crystal; space group; method; vibrational free energy F_vib at T = 200 K [meV/atom]
Sr3Tc2S7; Cmc21; ML-r²SCAN; 14.4
Cu3(PO4)2; P-1; ML-r²SCAN; 76.6
PbVTeO6; P-31c; ML-r²SCAN; 54.5
CrAsO4; Cmcm; ML-r2SCAN+U; 74.6
RbSmSe2; R-3m; ML-r2SCAN+rVV10; -14.2
LaZn; Pm-3m; ML-r²SCAN; -27.9
Tc3(SO4)2; P21/c; ML-r2SCAN+U; 69.9
KAg(CN)2; C2/c; ML-r²SCAN; 49.2
SrNi(O2)2; C2; ML-r²SCAN; 54.2
Fr2NiO2; I4/mmm; ML-r2SCAN+U; -2.8
CuLiSeS; C2/m; ML-r²SCAN; 12.7
Cs3NbReF12; R-3; ML-r²SCAN; 17.3
Li2HgSnTeSe3; P-1; ML-r2SCAN+rVV10; -4.4
BaRh4O7; Pmn21; ML-r²SCAN; 56.6
NaWS4; P-1; ML-r²SCAN; 20.4
Ca3Fe2O6; P21/c; ML-r2SCAN+U; 48.9